LaAl3Ag7O9 (space group I4/mmm) | ML-r²SCAN | elastic stiffness constant C44 22.7 GPa
Pu2ThCs3Se6 (space group C2/m) | ML-r²SCAN+rVV10 | elastic stiffness constant C44 21.7 GPa
Cd3Zn10TaHo12 (space group F-43m) | ML-r²SCAN | elastic stiffness constant C44 47.6 GPa
BaLaSeN (space group Pca21) | ML-r²SCAN | elastic stiffness constant C44 19.8 GPa